Estimates, from a fitted model

Columns: ML-estimated refractive index; ML-estimated linear thermal expansion coefficient [10⁻⁶/K]; ML-estimated bandgap [electron volts]
LiCdCl<sub>3</sub>, 1.73, 28.1, 5.51
NbBaF7, 1.52, 18.2, 6.38
MnBiBrO<sub>2</sub>, 2.29, 14.0, 2.39
Ca<sub>3.47</sub>Y<sub>0.53</sub>Bi<sub>3</sub>, 3.75, 16.7, 0.37
(NH4)2Cd2(SeO4)3, 1.71, 22.9, 4.71
Na<sub>3</sub>MnAsCO<sub>7</sub> (space group P2<sub>1</sub>/m), 1.59, 20.0, 3.85
Gd3Ga4.85In0.15O12, 1.97, 7.6, 4.92
F<sub>3</sub>I<sub>4</sub>MnN, 2.13, 28.8, 2.05
Sn<sub>0.9</sub>Pd<sub>0.1</sub>F<sub>4</sub> (space group I4/mmm), 1.48, 16.5, 3.92
Hf<sub>0.96</sub>Te<sub>0.04</sub>O<sub>2</sub>, 2.16, 6.4, 5.29
(OH<sub>4</sub>)<sub>2</sub>SnCl<sub>6</sub>, 1.66, 30.5, 4.77
Na2ZnO2 (space group Immm), 1.73, 19.9, 3.36
K2CaW2O8 (space group C2/c), 1.71, 18.4, 4.56
NdAg3P2O8, 1.86, 12.2, 3.59
RbY(MoSe<sub>4</sub>)<sub>2</sub>, 2.85, 20.3, 1.28
NaGaH2CO5, 1.58, 18.2, 5.68